1. intermetallic Hf2Zr3Sc2In3 (Pmn21): ML-r²SCAN room-temperature resistivity 98 μΩ cm